Estimates for ideal, clean interfaces

Crystal; Method; Remark; Work of separation W_sep [J/m2]
tetragonal YSi2 (101)/rhombohedral SbI3 (01-12) stack; ML-estimated r2SCAN+rVV10; this method failed a lab check: work of separation; 1.53
R-3m BaTiF6(10-10) on I-42m Zr3GeO8(001); ML-estimated r2SCAN+rVV10; -; 0.86